A fitted model's guesses for possibly hypothetical materials (not simulated directly):

formula & space group & system & functional & remark & result \\
\hline
Ag$_{2}$SeO$_{2}$ & R$\bar{3}$m, #166 & - & ML-r²SCAN & - & r2SCAN high-frequency relative permittivity 6.05 \\
Pnma Ca2Sn(101) on Pm-3m SrTiO3(100) & - & - & ML-r²SCAN+rVV10 with HSE06 band edges & - & VBO (Ca$_{2}$Sn − SrTiO$_{3}$) 3.38 eV \\
magnesium aluminum silicide MgAl$_{3}$Si$_{5}$ & P$\bar{4}$3m, #215 & (100) surface plane & ML-r²SCAN & - & E$_{vac}$ − E$_{F}$ 4.28 eV \\
amorphous Zr$_{36}$W$_{13}$Si$_{28}$B$_{23}$ (at.%) & - & - & ML-r²SCAN & a learned potential made the glass; the modulus is about 15% above a fully relaxed glass's & Young's modulus E 176 GPa \\
GaAsP (P content 12.5%)/GeSn (Sn content 6.25%) on a (001) Si$_{0.75}$Ge$_{0.25}$ substrate & - & - & ML-HSE06 + SOC & this method failed a lab check & CBO (Ge$_{0.9375}$Sn$_{0.0625}$ − GaAs$_{0.875}$P$_{0.125}$) -0.10 eV \\
magnesium rhodium silicide Mg$_{2}$RhSi$_{2}$ & C2/m, #12 & - & ML-r²SCAN & - & B$_{0}$ 102 GPa \\
Y-Ni-Ag compound Y$_{2}$Ni$_{2}$Ag & Cmcm, #63 & - & ML-r²SCAN, quasi-harmonic to first order & - & direction-averaged linear expansion coefficient α$_{L}$(300 K) computed with the r2SCAN functional 13.5 ppm/°C \\
amorphous As5Se74Te21 & - & - & ML-r²SCAN+rVV10 & a learned potential made the glass & mass density ρ$_{m}$ 4.64 g cm⁻³ \\
Sr$_{3}$Si$_{2}$As$_{4}$ & C2/c, #15 & vacancy on the strontium sublattice, growth conditions giving the lowest defect formation energy & ML-r²SCAN with HSE06 band edges & further charges may be stable & formation energy (E$_{F}$ = E$_{g}$/2) 2.08 eV \\
RbAgMoO4 & C2/c & - & ML-HSE & - & estimated electronic band gap 4.23 eV \\
amorphous Zr$_{54}$Pt$_{32}$W$_{9}$Cu$_{5}$ (at.%) & - & - & ML-r²SCAN & a learned potential made the glass; the modulus is about 15% above a fully relaxed glass's & Young's modulus E 95 GPa \\
silver protactinium oxide AgPa$_{3}$O$_{8}$ & P$\bar{3}$m1, #164 & - & ML-r²SCAN+rVV10 & - & electron effective mass m* 6.0 m0 \\
titanium cobalt tin sulfide TiCoSn$_{2}$S$_{2}$ & P2$_{1}$, #4 & - & ML-GW (G₀W₀@r²SCAN) & - & estimated electronic band gap 0.21 eV \\
thallium tin iodide Tl$_{2}$SnI$_{4}$ & Immm, #71 & - & ML-r²SCAN+rVV10 & - & effective mass of holes 0.316 m0 \\
F$\bar{4}$3m gallium arsenide (110)/R$\bar{3}$ MgPdF$_{6}$(11$\bar{2}$0), fit 3 & - & - & ML-r²SCAN+rVV10 with HSE06 band edges & - & VBO (GaAs − MgPdF$_{6}$) 3.43 eV \\
BiHfSnO6 & P42nm & - & ML-r²SCAN & - & G 78 GPa \\
Cs3GdV2O8 & P-3m1 & - & ML-r²SCAN+U and HSE06 & - & ε$_{inf}$ 3.15 \\
CsBrF$_{2}$ & R$\bar{3}$m, #166 & - & ML-HSE & - & ε$_{inf}$ 2.33 \\
MgZn2In3Al4SnSbN12 & P1 & N vacancy & an ML model of the study of a defect (r²SCAN, against HSE06's band edges) & further charges may be stable & E$_{f}$(defect) at E$_{F}$ = (E$_{V}$ + E$_{C}$)/2 for the most favorable chemical potentials 1.39 eV \\
rhodium phosphide RhP & Cmc2$_{1}$, #36 & (100) surface plane & an ML model of the study of adsorption in HSE06 (starting from r²SCAN's structures) & - & H adsorption energy (HSE06) -0.28 eV \\
Cu$_{2}$Si$_{2}$S$_{3}$ & I2$_{1}$3, #199 & - & ML-r²SCAN+rVV10 & - & formation energy -0.33 eV atom⁻¹ \\
C$_{2}$H$_{3}$CuN$_{4}$ & P2$_{1}$/c, #14 & - & ML-r²SCAN+rVV10 & - & effective mass of holes 4.3 m0 \\
Zr$_{6}$Ti$_{3}$FeRhW$_{13}$ & P$\bar{6}$m2, #187 & - & ML-r²SCAN & - & G 76 GPa \\
La4Pt2Bi & I-42d & - & ML-r²SCAN & - & formation energy -1.10 eV atom⁻¹ \\